WSBr (F-43m) by ML-r²SCAN+rVV10, without spin-orbit coupling, averaged at 300 K, over all directions → direction-averaged hole mass 8.9 m_e
yttrium silver germanide (YAgGe) (P-62m), Y_Ge–Ge_Y double antisite, charge: 0 by ML-r²SCAN → energy required to interchange two atoms on nearby lattice sites 4.08 eV